Estimated by a model fitted to DFT

{"compound": "P-3m1 CaI2(0001) on F-43m GaP(111)B", "method": "ML-estimated r2SCAN+rVV10", "work of separation W_sep [J/m²]": 0.2}
{"compound": "Sc5Ge3(10-10)/BeTe(110) interface", "method": "ML-estimated r2SCAN+rVV10", "remark": "this method failed a lab check: work of separation", "work of separation W_sep [J/m²]": 1.51}
{"compound": "Co2B(110)/YH2(111) interface", "method": "ML-estimated r2SCAN+rVV10", "work of separation W_sep [J/m²]": 2.83}
{"compound": "Y3Ge5(001)/cubic CdS(110) interface", "method": "ML-estimated r2SCAN+rVV10", "remark": "this method failed a lab check: work of separation", "work of separation W_sep [J/m²]": 0.75}
{"compound": "SrNb4O6(001)/Ag2F(01-11) interface", "method": "ML-estimated r2SCAN+rVV10", "work of separation W_sep [J/m²]": 1.91}
{"compound": "TiB(001)/Au(110) interface", "method": "ML-estimated r2SCAN+rVV10", "work of separation W_sep [J/m²]": 3.74}
{"compound": "PbS(100)/cubic C(111) interface", "method": "ML-estimated r2SCAN+rVV10", "work of separation W_sep [J/m²]": 2.46}
{"compound": "Hf5Te4(100)/YIr2(110) interface", "method": "ML-estimated r2SCAN+rVV10", "work of separation W_sep [J/m²]": 2.73}